Formula & Symmetry & System & Method & Result \\
\hline
Sr2La4HfFe2Cu2S14 & P-1, no. 2 & - & ML-r2SCAN & volume 22.6 Å^3/atom \\
K3NaMo2O8 & P-3m1 & - & ML-r2SCAN shifted to the HSE06 gap & energy at which direct absorption first reaches 1 per micrometre 6.10 eV \\
ScNbCr4 & P4/n & - & ML-r2SCAN & ε2 at 0.75 eV excluding the intraband (Drude) term 49.0 \\
Si12H8AgN3O5 & P-1, no. 2 & - & ML-r2SCAN+rVV10 shifted to the HSE06 gap & long-wavelength refractive index 2.00 \\
AuNbFe2 & P4/mmm, no. 123 & - & ML-r2SCAN & width of the hyperbolic frequency range 0.000 eV \\
YPd2Sb & P4/mmm, no. 123 & - & ML-r2SCAN & minimum Drude plasma frequency over polarization directions 3.77 eV \\
LaBeAsO & P4/nmm, no. 129 & calculated at 300 K & ML-r2SCAN & v_median of heat-carrying phonons 2.61 km/s \\
NiSn9HgTePtS15 & P21/c & - & ML-r2SCAN+rVV10 & lattice vibrational free energy at 1000 K -405 meV/atom \\